Machine-learning estimates, not calculations

estimated r²SCAN+rVV10 predicts that a Pt (111) [Fm-3m]/InAs (111)A [F-43m] stack (remark: this method failed a lab check: work of separation) has an ideal work of separation (W_sep) of 2.72 J/m^2.